crystal & symmetry & method & remark & result \\
\hline
amorphous Zr$_{0.8}$Y$_{0.2}$O$_{1.9}$ in contact with GaN & - & ML-r2SCAN with hybrid band edges & a learned potential made the glass; this method failed a lab check & conduction band offset (CBO, barrier for electrons) 1.37 eV \\
C$_6$H$_4$SBr$_2$ & P2$_1$/c & ML-r2SCAN+rVV10 & - & shear modulus G 5.5 GPa \\